Crystal; Space group; System; Functional; Remark; (+/0) defect level above the top of the valence band [eV]
Li4MnFeO6 (lithium manganese iron oxide); C2, #5; oxygen vacancy; ML-HSE06; further charges may be stable; 1.68
CsHfS3 (cesium hafnium sulfide); C2/c, #15; fluorine replacing sulfur; ML-r²SCAN with HSE06 band edges; further charges may be stable; 2.17
Mg3ZnTe4 (magnesium zinc telluride); I-42m, #121; aluminum replacing zinc; ML-r²SCAN+rVV10 with HSE06 band edges; further charges may be stable; 2.73
HgCdS2 (mercury cadmium sulfide); Pmn21, #31; erbium replacing mercury; ML-HSE06; "further charges may be stable; 4f levels left out"; 1.21
SrAl2O4; C2/m; Sn on Sr's site; ML-HSE06; further charges may be stable; 1.93
Br2Se2Te; I41md; Se on Br's site; ML-r²SCAN+rVV10 with HSE06 band edges; further charges may be stable; 0.40
LiGaTe2 (lithium gallium telluride); I-42d, #122; gallium on the lithium site; ML-r²SCAN+rVV10 with HSE06 band edges; further charges may be stable; 1.33
Mg6NiW3O16 (magnesium nickel tungsten oxide); Cmmm, #65; tungsten on the magnesium site; ML-r²SCAN with HSE06 band edges; further charges may be stable; 3.53